A fitted model's guesses for known or invented materials.

According to ML-r²SCAN with HSE06 band edges, Ni2P in contact with Si(110), with interfacial Ge (remark: this method failed a lab check) has a Schottky barrier Φn of 0.52 eV.

At the ML-r²SCAN with HSE06 band edges level, Sc3In in contact with AlN(0001) (remark: this method failed a lab check) shows a Schottky barrier Φn of 2.78 eV.

According to ML-r²SCAN with HSE06 band edges, Au3Zn in contact with In2AsP(001) (remark: this method failed a lab check) has a Schottky barrier Φn of 0.08 eV.

At the ML-r²SCAN with HSE06 band edges level, Zr3In on c-BN(001) (remark: this method failed a lab check) shows a Schottky barrier Φn of 3.08 eV.

At the ML-r²SCAN with HSE06 band edges level, MoRh3 in contact with CdZnTe2(110) (remark: this method failed a lab check) shows a Schottky barrier Φn of 0.54 eV.

At the ML-r²SCAN with HSE06 band edges level, W in contact with 4H-SiC(0001) (remark: this method failed a lab check) shows a Schottky barrier Φn of 1.24 eV.

At the ML-r²SCAN with HSE06 band edges level, NbB in contact with Ge(001) (remark: this method failed a lab check) shows a Schottky barrier Φn of 0.57 eV.

According to ML-r²SCAN with HSE06 band edges, SnP3 on Ga2AsP(001) (remark: this method failed a lab check) has a Schottky barrier Φn of 0.99 eV.